Approximate values from a learned model for possibly hypothetical materials:

- K2Tl3PuO6 (C2/m): ML-r²SCAN predicted band gap 1.42 eV
- Cmc21 Sr2Nb2O7(010) covered by P-4m2 InGaSb2(100) [zincblende (110)]: ML-r²SCAN+rVV10 with HSE06 band edges valence offset (film less substrate) 3.66 eV